AlNb on top of amorphous ZrO2 was studied in ML-r²SCAN (remark: a learned potential made the glass; this method failed a lab check), where its effective work function equals 3.75 eV.
largely disordered CaTi on top of amorphous ZrO2 was studied in ML-r²SCAN (remark: a learned potential made the glass; this method failed a lab check), where its effective work function equals 3.52 eV.
largely disordered CaY on amorphous ZrO2 with 4.5 O/nm² between them was studied in ML-r²SCAN (remark: a learned potential made the glass; this method failed a lab check), where its effective work function equals 3.45 eV.
Within ML-r²SCAN, crystalline ZrTaN2 on top of amorphous HfO2, with 4.5 O/nm² at the interface (remark: a learned potential made the glass; this method failed a lab check) is found to have an effective work function of 4.29 eV.
Within ML-r²SCAN, crystalline Ta3MoN4 on top of amorphous ZrO2 (remark: a learned potential made the glass; this method failed a lab check) is found to have an effective work function of 4.44 eV.
CoNi on amorphous HfO2 with 2 O/nm² between them was studied in ML-r²SCAN (remark: a learned potential made the glass; this method failed a lab check), where its effective work function equals 4.69 eV.
Within ML-r²SCAN, HfNi on amorphous Al2O3 with 4.5 O/nm² between them (remark: a learned potential made the glass; this method failed a lab check) is found to have an effective work function of 3.86 eV.
RuY on top of amorphous ZrO2 was studied in ML-r²SCAN (remark: a learned potential made the glass; this method failed a lab check), where its effective work function equals 3.57 eV.
crystalline Pd3Ti on top of amorphous Al2O3 was studied in ML-r²SCAN (remark: a learned potential made the glass; this method failed a lab check), where its effective work function equals 4.51 eV.
Within ML-r²SCAN, CrPt on top of amorphous HfO2 (remark: a learned potential made the glass; this method failed a lab check) is found to have an effective work function of 4.36 eV.
Within ML-r²SCAN, FeAg on top of amorphous ZrO2 (remark: a learned potential made the glass; this method failed a lab check) is found to have an effective work function of 4.04 eV.
crystalline Pd3Ta on amorphous HfSiO4 with 2 O/nm² between them was studied in ML-r²SCAN (remark: a learned potential made the glass; this method failed a lab check), where its effective work function equals 4.85 eV.
AlMg on top of amorphous ZrO2 was studied in ML-r²SCAN (remark: a learned potential made the glass; this method failed a lab check), where its effective work function equals 3.54 eV.
InZr on top of amorphous HfO2 was studied in ML-r²SCAN (remark: a learned potential made the glass; this method failed a lab check), where its effective work function equals 3.65 eV.
crystalline TiYC2 on amorphous HfO2 with 2 O/nm² between them was studied in ML-r²SCAN (remark: a learned potential made the glass; this method failed a lab check), where its effective work function equals 3.41 eV.
Within ML-r²SCAN, Pt3Re on top of amorphous Al2O3 (remark: a learned potential made the glass; this method failed a lab check) is found to have an effective work function of 5.14 eV.